Machine-learning estimates, not calculations

## MgO (Fm-3m), first-neighbour pair formed by Sb on the Mg sublattice and the Cu_Mg substitutional defect
ML-predicted HSE06 results
remark: shallow levels aren't counted
E(+3/+2) − E_VBM: 2.27 eV

## ZrSiO4, Pt in interstitial configuration in the +1 charge state, zircon-type
estimated HSE06 results
activation energy for migration: 0.77 eV

## zinc-blende GaP, Al_Ga-Ni_i pair
ML-predicted HSE06 results
binding energy for E_F pinned at mid-gap: 0.12 eV

## monoclinic HfO2 (P21/c), sodium replacing a hafnium atom next to a V_O vacancy
ML-predicted HSE06 results
remark: shallow levels aren't counted
ε(+2/+1) − E_V: 0.36 eV

## wurtzite BeO, single Li atom replacing Be directly beside P at a site normally held by O
surrogate HSE06 results
pair binding energy at total charge 0: 1.17 eV

## rutile SnO2, Sr_Sn substitution paired with a potassium atom at an interstitial site
ML-HSE06 results
fixed-charge binding energy (q = +1): 0.58 eV

## CdTe, interstitially diffusing F carrying total charge -1, zinc-blende
ML-r2SCAN results
kinetic barrier to long-range diffusion: 0.87 eV

## rutile GeO2, nearest-neighbor pair of an extra, interstitial manganese atom and potassium replacing a germanium atom
surrogate HSE06 results
pair binding energy at total charge -2: 1.94 eV

## zircon-type HfSiO4, Si substituting for Hf paired with Zn in place of one Si atom
ML-HSE06 results
pair binding energy (Si_Hf(-1) + Zn_Si(-2) → Si_Hf–Zn_Si(-3)): 0.05 eV

## monoclinic ZrO2, Ta_Zr-N_i complex
estimated HSE06 results
remark: shallow levels aren't counted
+5/+4 level relative to the VBM: 0.11 eV

## monoclinic Ga2O3, Ca_Ga-Sn_Ga complex
ML-HSE06 results
complex binding energy with E_F at mid-gap: 0.42 eV

## silicon, nearest-neighbor pair of interstitial cobalt and phosphorus in place of one silicon atom
estimated HSE06 results
remark: shallow levels aren't counted
transition level below conduction band (+2/+1): 0.54 eV

## 4H-SiC (P63mc), W in place of one C atom beside a Be atom occupying a Si site
estimated HSE06 results
pair binding energy (Be_Si(-2) + W_C(+1) → Be_Si–W_C(-1)): 2.54 eV

## zinc-blende GaAs, nearest-neighbor pair of a H interstitial and substitutional Re on the Ga sublattice
estimated HSE06 results
binding energy evaluated at mid-gap: 0.74 eV

## hexagonal La2O3 (P-3m1), substitutional Sb on the La site and a single Cu interstitial on neighbouring sites
surrogate HSE06 results
association energy for Sb_La(-2) + Cu_i(+1) → Sb_La–Cu_i(-1): 0.98 eV

## θ-Al2O3, nearest-neighbor pair of a Fe interstitial and Al on the O site
surrogate HSE06 results
binding energy evaluated at mid-gap: 0.86 eV